ML-r²SCAN gives K6CrNi2P2O12 in C2/m a hole effective mass of 18.9 m_0.
ML-r2SCAN+rVV10 with HSE06 band edges gives a film of MgI2(01-11) [P-3m1] on BaZnF4(010) [Cmc21] a valence band offset Ev(MgI2) − Ev(BaZnF4) of 3.59 eV.